# Learned estimates of DFT results for possibly hypothetical materials (not simulated directly)

ML-r2SCAN meta-GGA run on Ca0.55La0.24Hf0.21O1.33 glass (remark: a learned potential made the glass) finished: static dielectric constant ε0 = 18.0
ML-r2SCAN meta-GGA run on Al0.74Hf0.11Li0.11Si0.04O1.465 glass (remark: a learned potential made the glass) finished: static dielectric constant ε0 = 9.4
ML-r2SCAN meta-GGA run on Ta0.71Ga0.17Nb0.12O2.33 glass (remark: a learned potential made the glass) finished: static dielectric constant ε0 = 17.0
ML-r2SCAN meta-GGA run on Ge23Se57Sn20 glass (remark: a learned potential made the glass) finished: static dielectric constant ε0 = 21.9
ML-r2SCAN meta-GGA run on Si0.81Sc0.19O1.905 glass (remark: a learned potential made the glass) finished: static dielectric constant ε0 = 5.32
ML-r2SCAN meta-GGA run on Al0.79La0.16Si0.05O1.525 glass (remark: a learned potential made the glass) finished: static dielectric constant ε0 = 11.0
ML-r2SCAN meta-GGA run on amorphous C66H12Si17N5 at 2.228 g/cm³ (remark: a learned potential made the glass) finished: static dielectric constant ε0 = 11.3
ML-r2SCAN meta-GGA run on non-crystalline 54.5In2O3-22.8SnO2-8.1Al2O3-14.6WO3 (mol%) (remark: a learned potential made the glass) finished: static dielectric constant ε0 = 15.9